Approximate values: calculated results with some random noise added.

The approximate HSE06 hybrid DFT value of the pairing energy (positive means attraction) for neutral defects for a Ca dopant on a Ga site next to a Fe dopant on a Ga site (CaGa–FeGa) in wurtzite GaN (P6₃mc) is about -0.01 eV.
With exchange and correlation described by approximate HSE06 hybrid DFT, the pairing energy (positive means attraction) for neutral defects for a Ti dopant on a Si site next to the Si vacancy (TiSi–VSi) in 4H-CSi (remark: Ti_Si–v_Si(0) can rearrange into a lower defect; Ti_Si–v_Si can rearrange into a lower defect; v_Si can rearrange into a lower defect) is 0.4 eV.
Approximate HSE06 hybrid DFT pairing energy (positive means attraction) for neutral defects for a Fe dopant on a Ga site next to a Ge dopant on a Ga site (FeGa–GeGa) in beta-Ga₂O₃: about 0.6 eV.
The pairing energy (positive means attraction) for neutral defects obtained with approximate HSE06 hybrid DFT for a Mg dopant on an Al site next to a Ti dopant on an Al site (MgAl–TiAl) in alpha-Al₂O₃ (R3̄c) is about 3.5 eV.
For Se on Si's site next to interstitial F in diamond cubic Si (Fd-3m), the approximate HSE06 hybrid DFT pairing energy (positive means attraction) for neutral defects is 1.32 eV.
In the approximate HSE06 hybrid DFT description of a Nb dopant on a Mo site next to the Mo vacancy (NbMo–VMo) in molybdenite (MoS₂) (P6₃/mmc), the pairing energy (positive means attraction) for neutral defects is 0.47 eV.
According to approximate HSE06 hybrid DFT, the pairing energy (positive means attraction) for neutral defects for interstitial F next to interstitial O in 4H-SiC (P63mc) equals about 2.45 eV.
Approximate HSE06 hybrid DFT puts the pairing energy (positive means attraction) for neutral defects for a Ca dopant on an Al site next to interstitial Cu (Ca_Al–Cuᵢ) in corundum (Al₂O₃) at 6.92 eV.
Turning to a vacancy of O next to a vacancy of O in Cu2O (Pn-3m), the approximate HSE06 hybrid DFT pairing energy (positive means attraction) for neutral defects amounts to about 0.16 eV.
For substitutional Au next to interstitial Li (Au_Si–Liᵢ) in Si-I, the pairing energy (positive means attraction) for neutral defects expected from approximate HSE06 hybrid DFT is about 1.04 eV.
The value we adopt for the approximate HSE06 hybrid DFT pairing energy (positive means attraction) for neutral defects of a Be dopant on a Ga site next to a Hf dopant on a Ga site (BeGa–HfGa) in monoclinic Ga₂O₃ is 3.10 eV.
In this work, the pairing energy (positive means attraction) for neutral defects for interstitial H next to interstitial H (Hᵢ–Hᵢ) in hexagonal La₂O₃ at the approximate HSE06 hybrid DFT level is 3.6 eV.
Method: approximate HSE06 hybrid DFT; property: pairing energy (positive means attraction) for neutral defects; structure: interstitial H next to interstitial H (Hᵢ–Hᵢ) in MgO (Fm3̄m); value: 3.94 eV.
For the pairing energy (positive means attraction) for neutral defects for a F dopant on an O site next to a F dopant on an O site (FO–FO) in argutite (GeO₂), the approximate HSE06 hybrid DFT value is -0.28 eV.
The table lists the approximate HSE06 hybrid DFT pairing energy (positive means attraction) for neutral defects for O on Se's site next to O on Se's site in 2H-WSe2 (P63/mmc) as about 0.8 eV.
The approximate HSE06 hybrid DFT prediction for the pairing energy (positive means attraction) for neutral defects of Mg on Sc's site next to a vacancy of Sc in cubic Sc2O3 (Ia-3) is 1.1 eV.
When C on Ga's site next to Sc on Ga's site in wurtzite GaN (P63mc) is treated with approximate HSE06 hybrid DFT, the pairing energy (positive means attraction) for neutral defects is 0.45 eV.
The approximate HSE06 hybrid DFT number for the pairing energy (positive means attraction) for neutral defects of an Al dopant on a Hf site next to a S dopant on an O site (AlHf–SO) in m-HfO₂ (remark: a level of Al_Hf–S_O may be missing) is 2.38 eV.
